Crystal, Space group, Case, Functional, Remark, Result
rubidium magnesium zinc fluoride Rb2MgZnF6, "R3, no. 146", -, ML-r²SCAN, -, electron band mass 0.5 m0
Li2ZnBi, I4/mmm, (110) surface, ML-r2SCAN+rVV10, -, WF 3.7 eV
BL CaMgP2Se6, -, -, ML-r2SCAN+rVV10, this method failed a lab check, reversible work of separation per unit interface area 0.22 J/m^2
intermetallic FeCo7Ni4, "P-1, no. 2", -, ML-r²SCAN, -, heat of formation 0.0 eV/atom
Na2MgMo2O8·2H2O, "P-1, no. 2", -, ML-r²SCAN, without LO-TO splitting, ω_max(Γ) 3475 cm⁻¹
Sn, "I41/amd, no. 141", single manganese impurity atom, ML-r²SCAN, -, dissolution energy from the elemental solute 0.5 eV
LiCr(SeO3)2, "P3, no. 143", evaluated at temperature T = 300 K, ML-r2SCAN+U, -, phonon thermal conductivity of the isotopically pure crystal 5 W/m·K
C12H17BO4S, P-1, -, ML-r2SCAN+rVV10, -, effective mass of holes 8 m0